Machine-learning estimates, not calculations

{"formula": "P63/mmc Er(0001) on P-3m1 Tm2O2S(0001)", "xc": "ML-estimated r2SCAN+rVV10", "remark": "this method failed a lab check: work of separation", "interface separation energy [J/m²]": 2.95}
{"formula": "hexagonal PtSn (10-10) on a tetragonal Sn (100) substrate", "xc": "ML-estimated r2SCAN+rVV10", "interface separation energy [J/m²]": 1.5}
{"formula": "cubic MgAg (110) on a rhombohedral As (0001) substrate", "xc": "ML-estimated r2SCAN+rVV10", "interface separation energy [J/m²]": 0.82}
{"formula": "cubic PdAs2 (100) on an orthorhombic SrZrO3 (010) substrate", "xc": "ML-estimated r2SCAN+rVV10", "remark": "this method failed a lab check: work of separation", "interface separation energy [J/m²]": 0.9}